Within ML-r2SCAN+rVV10, R3m NiS(11-20) on Fm-3m HgF2(110) (remark: this method failed a lab check) is found to have a W_sep of 1.1 J/m². Within ML-r2SCAN+rVV10, α-SrBr2 (110) on cubic CdS (110) (remark: this method failed a lab check) is found to have a W_sep of 0.5 J/m². Within ML-r2SCAN+rVV10, R-3m PdCoO2(0001) on F-43m CdSe(110) (remark: this method failed a lab check) is found to have a W_sep of 2.3 J/m². Pnma SrGd2O4(001) on P42/mcm AgTaF6(001) was studied in ML-r2SCAN+rVV10 (remark: this method failed a lab check), where its W_sep equals 1.1 J/m². tetragonal BaNb4O6 (100) on hexagonal Ru (0001) was studied in ML-r2SCAN+rVV10 (remark: this method failed a lab check), where its W_sep equals 3.5 J/m². Within ML-r2SCAN+rVV10, cubic MgTe2 (110) on orthorhombic perovskite BaTiO3 (010), fit 3 (remark: this method failed a lab check) is found to have a W_sep of 1.0 J/m². Fm-3m MgO(100) on Pmc21 AlInN2(010) [wurtzite (10-10)] was studied in ML-r2SCAN+rVV10 (remark: this method failed a lab check), where its W_sep equals 0.9 J/m². Within ML-r2SCAN+rVV10, monoclinic TaTe2 (20-1) on hexagonal AlN (10-10) (remark: this method failed a lab check) is found to have a W_sep of 0.5 J/m². I4/mmm Ca2ZnN2(110) on I-42d MgSiAs2(001) was studied in ML-r2SCAN+rVV10 (remark: this method failed a lab check), where its W_sep equals 1.3 J/m². Cu3Au-type VIr3 (110) on cubic YNiBi (110) was studied in ML-r2SCAN+rVV10 (remark: this method failed a lab check), where its W_sep equals 3.6 J/m². face-centered cubic Au (110) on tetragonal AgAlS2 (101) was studied in ML-r2SCAN+rVV10 (remark: this method failed a lab check), where its W_sep equals 1.3 J/m². tetragonal BaCu2O2 (100) on trigonal La2O2Se (01-11) was studied in ML-r2SCAN+rVV10 (remark: this method failed a lab check), where its W_sep equals 1.0 J/m². trigonal SrSb2O6 (10-12) on cubic HfO2 (111) was studied in ML-r2SCAN+rVV10 (remark: this method failed a lab check), where its W_sep equals 1.4 J/m². tetragonal Ba4As2O (001) on cubic BeSe (110) was studied in ML-r2SCAN+rVV10 (remark: this method failed a lab check), where its W_sep equals 0.4 J/m². hexagonal NiAs (10-10) on cubic GaP (110) was studied in ML-r2SCAN+rVV10 (remark: this method failed a lab check), where its W_sep equals 1.0 J/m². Within ML-r2SCAN+rVV10, rhombohedral Cs2O (0001) on monoclinic Y2SiO5 (10-1) (remark: this method failed a lab check) is found to have a W_sep of 0.4 J/m². Within ML-r2SCAN+rVV10, cubic VN (100) on orthorhombic Ba5Sb4 (201), fit 2 (remark: this method failed a lab check) is found to have a W_sep of 0.8 J/m². I4/mmm TaNi2(001) on Pm-3m CoAl(111) was studied in ML-r2SCAN+rVV10 (remark: this method failed a lab check), where its W_sep equals 5.0 J/m². Within ML-r2SCAN+rVV10, tetragonal NaMgAs (001) on trigonal HfSe2 (0001) (remark: this method failed a lab check) is found to have a W_sep of 0.4 J/m². tetragonal RbN3 (100) on cubic C (111) was studied in ML-r2SCAN+rVV10 (remark: this method failed a lab check), where its W_sep equals 1.5 J/m². P63/mmc Ti3Al(10-10) on I4122 CdAs2(110) was studied in ML-r2SCAN+rVV10 (remark: this method failed a lab check), where its W_sep equals 2.8 J/m². cubic ZrN (100) on CsCl-type YbPd (111) was studied in ML-r2SCAN+rVV10 (remark: this method failed a lab check), where its W_sep equals 2.3 J/m². Within ML-r2SCAN+rVV10, cubic ScN (100) on trigonal Pr2O3 (01-11) (remark: this method failed a lab check) is found to have a W_sep of 1.1 J/m². P63/mmc Dy(0001) on R-3m Bi2GeTe4(0001), fit 2 was studied in ML-r2SCAN+rVV10 (remark: this method failed a lab check), where its W_sep equals 2.0 J/m². Within ML-r2SCAN+rVV10, A15 W (100) on B1 MgO (100) (remark: this method failed a lab check) is found to have a W_sep of 1.4 J/m². Within ML-r2SCAN+rVV10, Pna21 ZnCl2(010) on Ia-3 Dy2O3(110) (remark: this method failed a lab check) is found to have a W_sep of 1.3 J/m². cubic LaPd3 (100) on cubic CaO (100) was studied in ML-r2SCAN+rVV10 (remark: this method failed a lab check), where its W_sep equals 1.2 J/m². F-43m CdTe(110) on C2/m CuNbO3(110) was studied in ML-r2SCAN+rVV10 (remark: this method failed a lab check), where its W_sep equals 0.5 J/m². Within ML-r2SCAN+rVV10, face-centered cubic Au (100) on tetragonal Mo2B (211) (remark: this method failed a lab check) is found to have a W_sep of 3.4 J/m². Within ML-r2SCAN+rVV10, tetragonal Zr9S2 (101) on monoclinic InGa3N4 (010) [wurtzite (11-20)] (remark: this method failed a lab check) is found to have a W_sep of 3.4 J/m². Within ML-r2SCAN+rVV10, Cmcm ZrSi2(010) on Pa-3 MgTe2(100) (remark: this method failed a lab check) is found to have a W_sep of 1.6 J/m². monoclinic AlGa3N4 (010) [wurtzite (11-20)] on rhombohedral Al2O3 (0001), fit 2 was studied in ML-r2SCAN+rVV10 (remark: this method failed a lab check), where its W_sep equals 1.8 J/m².